# ML estimates for materials that may not exist (not calculations)

[ML-r²SCAN] C22H34MnN6O12 (P-1): static dielectric constant = 4.61